Estimated by a model fitted to DFT

| crystal | symmetry | case | theory | remark | ε(+7/+5) referenced to the valence band edge [eV] |
|---|---|---|---|---|---|
| monoclinic ZrO2 | P21/c | Te_O-K_i complex | ML-predicted HSE06 | shallow levels aren't counted | 0.49 |